Calculated results with some random noise added

approximate HSE run on monoclinic hafnia in #14, Sr–Ca complex (SrHf–CaHf) (remark: the host may rearrange around Ca_Hf–Sr_Hf(0); the host may rearrange around Ca_Hf(0); the host may rearrange around Sr_Hf(+2)) finished: binding energy (positive if they attract) (Fermi level at the host's own trapped hole's level) = -0.36 eV